Surrogate-model predictions for real and hypothetical materials (not simulated directly).

ML-r²SCAN+rVV10 run on tetragonal Au2 Br4 Cl2 Th1 (space group P4_2/mnm) (remark: without LO-TO splitting) finished: highest optical phonon frequency at Γ = 278 1/cm
ML-r²SCAN+rVV10 run on orthorhombic Ba4 O1 P2 (space group Cmce) (remark: without LO-TO splitting) finished: highest optical phonon frequency at Γ = 372 1/cm
ML-r²SCAN+rVV10 run on trigonal TlRaVS4 (thallium radium vanadium sulfide) (space group P-3m1) (remark: without LO-TO splitting) finished: highest optical phonon frequency at Γ = 507 1/cm
ML-DFT-r2SCAN run on zinc blende Sn0.5Si0.5 (remark: without LO-TO splitting) finished: highest optical phonon frequency at Γ = 358 1/cm
ML-DFT-r2SCAN run on tetragonal Al2SnO4 (aluminum tin oxide) (space group P4_2/ncm) (remark: without LO-TO splitting) finished: highest optical phonon frequency at Γ = 914 1/cm
ML-PBEsol+U run on triclinic Au1 B1 Cu5 Ge5 O18 (space group P1) (remark: without LO-TO splitting) finished: highest optical phonon frequency at Γ = 1017 1/cm
ML-r²SCAN+U run on Li2Fe(SO4)2 (space group P21/c) (remark: without LO-TO splitting) finished: highest optical phonon frequency at Γ = 1248 1/cm
ML-PBEsol+U run on orthorhombic Al2 Co3 O6 (space group Pnnm) (remark: without LO-TO splitting) finished: highest optical phonon frequency at Γ = 764 1/cm
ML-r²SCAN+rVV10 run on BaI2 (space group Pnma) (remark: without LO-TO splitting) finished: highest optical phonon frequency at Γ = 117 1/cm
ML-DFT-r2SCAN run on Ti2Zn2In2Si2O13 (space group R3) (remark: without LO-TO splitting) finished: highest optical phonon frequency at Γ = 933 1/cm
ML-r²SCAN+rVV10 run on rhombohedral La12 O24 Sn2 Sr1 Tc1 (space group R-3) (remark: without LO-TO splitting) finished: highest optical phonon frequency at Γ = 602 1/cm
ML-r²SCANh run on Sr3Ca3S2O12 (space group Cc) (remark: without LO-TO splitting) finished: highest optical phonon frequency at Γ = 983 1/cm
ML-r²SCAN+U run on orthorhombic TlSr2ScO5 (thallium strontium scandium oxide) (space group Ima2) (remark: without LO-TO splitting) finished: highest optical phonon frequency at Γ = 671 1/cm
ML-DFT-r2SCAN run on K2Al18Se21O7 (space group P21/c) (remark: without LO-TO splitting) finished: highest optical phonon frequency at Γ = 960 1/cm
ML-r²SCAN+rVV10 run on monoclinic Ba2 Si1 Te4 (space group P2_1/m) (remark: without LO-TO splitting) finished: highest optical phonon frequency at Γ = 360 1/cm
ML-r²SCAN+rVV10 run on orthorhombic I1 O2 U1 (space group Cmcm) (remark: without LO-TO splitting) finished: highest optical phonon frequency at Γ = 619 1/cm
ML-HSEsol run on orthorhombic CaZn4P16 (calcium zinc phosphide) (space group Pnma) (remark: without LO-TO splitting) finished: highest optical phonon frequency at Γ = 509 1/cm
ML-r²SCAN+rVV10 run on Tl5Se2Cl (space group P4/ncc) (remark: without LO-TO splitting) finished: highest optical phonon frequency at Γ = 151 1/cm
ML-DFT-r2SCAN run on trigonal La2 O6 Se1 (space group P321) (remark: without LO-TO splitting) finished: highest optical phonon frequency at Γ = 736 1/cm
ML-DFT-r2SCAN run on hexagonal Nb1 O6 Rb1 Sr1 Ti1 (space group P6_3/mmc) (remark: without LO-TO splitting) finished: highest optical phonon frequency at Γ = 888 1/cm
ML-DFT-r2SCAN run on tetragonal Mg2In2O5 (magnesium indium oxide) (space group P4/mmm) (remark: without LO-TO splitting) finished: highest optical phonon frequency at Γ = 703 1/cm
ML-DFT-r2SCAN run on orthorhombic Mg6RuN5 (magnesium ruthenium nitride) (space group Cmcm) (remark: without LO-TO splitting) finished: highest optical phonon frequency at Γ = 782 1/cm
ML-r²SCAN+rVV10 run on C6H6CaF2N2O (space group Pc) (remark: without LO-TO splitting) finished: highest optical phonon frequency at Γ = 3555 1/cm
ML-r²SCAN+rVV10 run on orthorhombic Ca2SrTe3 (calcium strontium telluride) (space group Immm) (remark: without LO-TO splitting) finished: highest optical phonon frequency at Γ = 181 1/cm